crystal	space group	theory	estimated band gap [eV]
Sr3Te2Se	Immm	ML-hybrid DFT (HSE06)	2.52
SrTlF5	C2/c	ML-hybrid DFT (HSE06)	4.89
Tl4LaGe2H4NCl12	Cm	ML-hybrid DFT (HSE06)	3.86
MgCaSi2P4	I-4	ML-DD-RSH-CAM with spin-orbit coupling	2.02
InCrZnS4	Imma	ML-hybrid DFT (HSE06)	2.42
YGaP2O8	I-4m2	ML-hybrid DFT (HSE06)	6.14
RbSeO2F	P21/m	ML-hybrid DFT (HSE06)	4.80
AgSrAsS3	P213	ML-hybrid DFT (HSE06)	3.32
Zn7Hg5S12	C2	ML-hybrid DFT (HSE06)	1.87
Nb4ScS8	P63/mcm	ML-hybrid DFT (HSE06)	0.00
Be3Bi2Ga2O3	R32	ML-hybrid DFT (HSE06)	0.48
Zn12Mg4TeSe15	Cm	ML-hybrid DFT (HSE06)	2.44
Si4B4O7N4H2	Pm	ML-DD-r2SCANH with spin-orbit coupling	8.00
Zn2Ca3O5	R-3m	ML-hybrid DFT (HSE06)	4.19
Rb2Te2O7	C2/m	ML-hybrid DFT (HSE06)	3.69
Hf7ZrS16	P-1	ML-hybrid DFT (HSE06)	1.80
C15H8O4	P-1	an ML model of an optimally tuned hybrid with spin-orbit coupling	3.83
Mg4Be4Hg3MoS12	P1	ML-hybrid DFT (HSE06)	1.21
K2SnS3	C2/m	ML-hybrid DFT (HSE06)	3.11
MnNaI3	C2/m	ML-hybrid DFT (HSE06)	4.14
C19H16FeOS	P1	ML-hybrid DFT (HSE06)	3.73
HfZrCo2Sb2	P-4m2	ML-HSE06 with spin-orbit coupling	1.43
Rh4NiO8	Imm2	ML-hybrid DFT (HSE06)	0.00
InAcF6	R-3m	ML-hybrid DFT (HSE06)	7.26
RbGeNbS5	P-1	ML-hybrid DFT (HSE06)	1.47
PbCu3NaCs4F18	P21/c	ML-hybrid DFT (HSE06)	3.17
Ag4NbLiSe2S2	P-3	ML-hybrid DFT (HSE06)	0.38
PtLa3NTe	P21/m	ML-hybrid DFT (HSE06)	0.00
NbGaO4	I41/a	ML-hybrid DFT (HSE06)	4.60
Fe5Ag5PdRh	Pm-3n	ML-hybrid DFT (HSE06)	0.00
Cs2CdSnSe4	I-42m	ML-DD-r2SCANH with spin-orbit coupling	3.38
GaSi3Hf3N	Pm	ML-G0W0 with spin-orbit coupling	0.26